Task: estimate the ML-r²SCAN and r²SCAN+rVV10 result for MgGaSbSe (space group R3m, No. 160).
Answer: refractive index 2.9

Q: What does ML-HSE06 give for SrAsPS3O3 (space group P-1, No. 2)?
A: The refractive index is 1.9.

Q: What does ML-HSE06, on the structure from r²SCAN+U, of the electrons alone, at long wavelengths give for MgTi3O4 (space group Pm-3m, No. 221)?
A: The refractive index is 2.9.

Task: estimate the ML-r2SCAN result for Pb2Ga2O7 (space group Fd-3m, No. 227).
Answer: refractive index 2.4

Task: estimate the ML-r²SCAN, of the electrons alone, at long wavelengths result for AgAlSiO4 (space group R3c).
Answer: refractive index 1.58

Task: estimate the ML-r2SCAN result for Sr2V2O7 (space group C2/m, No. 12).
Answer: refractive index 1.8

Task: estimate the ML-HSEsol, of the electrons alone, at long wavelengths result for Zn3Al2Te6 (space group C2).
Answer: refractive index 2.7

Q: What does ML-r2SCAN give for Ta3AsN6O24 (space group R3, No. 146)?
A: The refractive index is 1.8.

Q: What does ML-HSE06 give for SrCuNbOSe2 (space group P21/m)?
A: The refractive index is 2.9.

Q: What does ML-HSE06 give for SrReBi3As9O30 (space group Cmce, No. 64)?
A: The refractive index is 1.9.

Task: estimate the ML-HSE06 result for Rb2TiF6 (space group P-3m1, No. 164).
Answer: refractive index 1.49

Q: What does ML-r²SCAN, of the electrons alone, at long wavelengths give for Ca3TlN3 (space group P63/m, No. 176)?
A: The refractive index is 2.7.